Compound & Symmetry & Method & Result \\
\hline
Sr$_4$MgF$_{10}$ & I4/m, #87 & ML-r2SCAN meta-GGA & hole mass parallel to the c-axis 6.0 m_e \\
Tl$_2$Ti$_4$O$_9$ & Cc, #9 & ML-r2SCAN+U & frequency of the uppermost LO branch as q → 0 922 cm-1 \\